Surrogate-model predictions

According to ML-estimated r2SCAN, the 0 state of S in interstitial configuration in polar orthorhombic HfO2 has a migration barrier of 0.92 eV. At the ML-r2SCAN level, Pd_Rh–V_Rh pair in Rh (fcc) shows a rate-limiting migration barrier of 1.84 eV.